Machine-learning estimates, not calculations

| compound | symmetry | case | functional | result |
|---|---|---|---|---|
| sinoite (Si2N2O) | - | F on O's site next to interstitial Mn | ML-estimated HSE06 | binding energy (positive if they attract) (F_O(+1) + Mn_i(0) → F_O–Mn_i(+1)) 1.23 eV |
| polar orthorhombic HfO2 | - | Lu on the Hf site paired with Se on the O site | estimated HSE06 | pair binding energy (Lu_Hf(-1) + Se_O(+4) → Lu_Hf–Se_O(+3)) 1.02 eV |
| wurtzite GaN | - | Sn on Ga's site next to Y on Ga's site | surrogate HSE06 | binding energy with the Fermi level at the valence band's top -0.03 eV |
| diamond cubic Si | Fd-3m | Li_i interstitial beside nitrogen at a silicon site | estimated HSE06 | binding energy of the complex formed via N_Si(-1) + Li_i(+1) → N_Si–Li_i(0) 1.23 eV |
| α-SnO | - | K_i-Li_i complex | surrogate HSE06 | binding energy for E_F pinned at the valence band's top -0.08 eV |
| rock-salt MgO | - | complex of Ti occupying one Mg site and As on the Mg sublattice at nearest-neighbour separation | ML-predicted HSE06 | defect-pair binding energy for As_Mg(+1) + Ti_Mg(+2) → As_Mg–Ti_Mg(+3) -0.43 eV |
| 2H-MoS2 | P63/mmc | complex of a single Na interstitial and Re at a site normally held by Mo at nearest-neighbour separation | estimated HSE06 | reaction energy gain for Re_Mo(0) + Na_i(+1) + e⁻ → Re_Mo–Na_i(0) -0.04 eV |
| wurtzite BeO | - | Zr occupying one Be site with the Ti_Be substitutional defect as its nearest neighbour | surrogate HSE06 | E_B (neutral) 1.54 eV |
| zinc-blende GaAs | F-43m | single N atom replacing As paired with the Ti-on-Ga substitution at nearest-neighbour distance | surrogate HSE06 | neutral complex dissociation energy 0.32 eV |
| corundum (Al2O3) | - | Sn_Al-Ni_i pair | ML-estimated HSE06 | pair binding energy for a Fermi level at the valence band's top -1.6 eV |
| InGaZnO4 | P2/m | Fe-on-In substitution and substitutional Si on the Ga site on neighbouring sites, an ordered alloy | estimated HSE06 | pair binding energy at total charge +2 -0.23 eV |
| Hf0.5Zr0.5O2 in hafnia's polar orthorhombic form, with Hf and Zr in alternate (001) planes | - | Mn at a Zr site next to Re substituting for Hf | ML-HSE06 | binding energy (positive if they attract) (between neutral defects) 2.42 eV |
| rutile GeO2 | P42/mnm | complex of a Be_Ge substitution and Sb in place of one Ge atom | ML-predicted HSE06 | binding energy (attraction positive) for Be_Ge(0) + Sb_Ge(+1) → Be_Ge–Sb_Ge(+1) 0.35 eV |
| wurtzite ZnO | - | complex of Hf on the Zn sublattice and Si at a site normally held by Zn at nearest-neighbour separation | surrogate HSE06 | binding energy at E_F = mid-gap -1.67 eV |
| wurtzite AlN | - | Si at a site normally held by Al in the first coordination shell of P at a site normally held by N | ML-predicted HSE06 | energy gain upon P_N(0) + Si_Al(-1) → P_N–Si_Al(-1) 1.04 eV |
| monoclinic ZrO2 | P21/c | Ba occupying one Zr site and one Al atom in place of a host Zr atom on neighbouring sites | surrogate HSE06 | binding energy of the complex formed via Al_Zr(0) + Ba_Zr(0) → Al_Zr–Ba_Zr(0) 1.89 eV |